Predictions of a model fitted to DFT for known or invented materials (not first-principles results).

Crystal	Space group	Functional	Remark	Result
a-In0.59La0.22Si0.14Y0.05O1.57	-	ML-r²SCAN	a learned potential made the glass	energy of formation (E_form) -2.57 eV per atom
a-Si0.85Li0.15O1.78	-	ML-r2SCAN+rVV10	a learned potential made the glass	formation energy relative to the pure elements -2.93 eV per atom
β-Al0.25In0.5Ga1.25O3/β-AlxIn1−xGaO3 (x = 0.5), (010) orientation, at the in-plane lattice constant of β-Al1.5Ga0.5O3	-	an ML model of a dielectric-dependent hybrid + spin-orbit coupling	this method failed a lab check	ΔE_v (β-Al0.25In0.5Ga1.25O3 relative to β-Al0.5In0.5GaO3) -0.06 eV
fcc Ag (111)/trigonal SrMg2Sb2 (0001)	-	ML-r2SCAN+rVV10 with HSE06 band edges	this method failed a lab check	n-SBH 0.59 eV
V8In3Y3(011) surface	Immm	ML-r²SCAN	-	surface energy 1.45 J/m^2
PtPdRh6(001) surface	I4/mmm	ML-RPBE	-	RPBE ΔE_ads(*H) -0.37 eV
NbGe2 on ZnTe(001)	-	ML-r²SCAN	-	interfacial energy per unit area (γ_int) 1.20 J/m^2
interface between Nb4N5 and Si (001), with segregated As	-	ML-r2SCAN with HSE06 band edges	this method failed a lab check	n-SBH 0.48 eV
Ag2ScLa2	P4/mbm	ML-r²SCAN	-	predicted band gap 0.00 eV
AlCdCuS3	Cm	ML-r²SCAN	-	isotropic average of the lattice thermal conductivity tensor at 300 K without isotopic disorder (phonon Boltzmann equation, r2SCAN meta-GGA) 5.8 W/(m·K)
a-Ta0.49Zr0.2Ti0.16Si0.15O2.25	-	ML-r2SCAN with HSE06's shift	a learned potential made the glass; this method failed a lab check	predicted Tauc optical gap 4.52 eV
Na2CdCoO4	I-4	ML-r2SCAN+rVV10	-	predicted band gap 1.19 eV